Estimated by a model fitted to DFT

compound, space group, case, method, remark, result
monoclinic HfO2, -, Fe_Hf-Be_i pair, ML-predicted HSE06, shallow levels aren't counted, transition level for +3/+2 relative to the VBM 0.03 eV
4H-SiC, -, Al-on-C substitution in the first coordination shell of F on the C sublattice, ML-predicted HSE06, shallow levels aren't counted, transition level above valence band (0/-1) 3.06 eV
α-Al2O3, -, Mg on Al's site next to Na on Al's site, surrogate HSE06, shallow levels aren't counted, position of the +1/0 level above the VBM 0.72 eV
m-ZrO2, -, Sr_Zr-O_i pair, surrogate HSE06, shallow levels aren't counted, (-2/-4) level measured from the valence band maximum 2.86 eV
wurtzite GaN, P63mc, substitutional W on the Ga sublattice paired with a Be interstitial, estimated HSE06, shallow levels aren't counted, transition level above valence band (+5/+4) 0.47 eV
alpha-quartz SiO2, P3221, vacant Si site paired with one Cu atom in an interstitial position at nearest-neighbour distance, ML-HSE06, shallow levels aren't counted, "-2/-3 level, VBM-referenced 5.64 eV"